Estimated by a model fitted to DFT

4H-SiC [P63mc], Al_C-Cl_Si pair / surrogate HSE06 / charge-neutral pair binding energy: 3.25 eV
o-HfO2 [Pca21], Li on the Hf site paired with a Sn_Hf substitution / ML-estimated HSE06 / complex binding energy, Li_Hf(0) + Sn_Hf(0) → Li_Hf–Sn_Hf(0): 0.36 eV
germanium, interstitial H next to interstitial Li / ML-predicted HSE06 / binding energy (positive if they attract) (Fermi level at the conduction band's bottom): 0.92 eV
w-AlN, Fe atom occupying an Al site beside substitutional Br on the N sublattice / surrogate HSE06 / binding energy at E_F = the valence band's top: -0.13 eV
α-Al2O3, B on Al's site next to interstitial Mn / surrogate HSE06 / complex binding energy for total charge +4: 1.12 eV
wurtzite GaN, complex of substitutional In on the Ga sublattice and a Cu atom at an interstitial site / ML-predicted HSE06 / neutral-state association energy: 0.1 eV
zinc-blende CdTe [F-43m], As on Te's site next to interstitial F / ML-HSE06 / binding energy (positive if they attract) (Fermi level at the conduction band's bottom): -0.26 eV
β-Ga2O3, tin in place of one gallium atom beside substitutional nitrogen on the oxygen sublattice / ML-HSE06 / energy gain upon N_O(0) + Sn_Ga(+1) → N_O–Sn_Ga(+1): -0.01 eV
HfZrO4 [Pc], complex of Li at a Zr site and Si substituting for Zr, an ordered alloy / ML-estimated HSE06 / E_B (neutral): 1.22 eV
3C-GaP, extra Be atom between lattice sites paired with an empty P lattice site at nearest-neighbour distance / estimated HSE06 / complex binding energy for total charge +1: 2.18 eV
monoclinic ZrO2, Sn_Zr substitutional defect paired with an extra Li atom between lattice sites at nearest-neighbour distance / ML-HSE06 / binding energy for E_F pinned at the host's own trapped hole's level: 0.06 eV
silicon, Zn on Si's site next to interstitial Fe / ML-predicted HSE06 / binding energy of the neutral pair: 1.72 eV
bixbyite In2O3, Lu_In substitutional defect directly beside substitutional Sn on the In site / ML-predicted HSE06 / binding energy evaluated at mid-gap: 0.01 eV
CuAu-type InGaAs2, nearest-neighbour pair of one Si atom in place of a host Ga atom and a single P atom replacing Ga, an ordered alloy / ML-HSE06 / neutral complex dissociation energy: 0.13 eV